Learned estimates of DFT results for materials that may not exist:

1. Cs3K3PbCl8 (R-3m): ML-r²SCAN+rVV10 electron effective mass 1.02 m₀
2. C<sub>4</sub>H<sub>6</sub>ClLiO<sub>6</sub> (C222<sub>1</sub>): ML-r²SCAN+rVV10 electron effective mass 5.4 m₀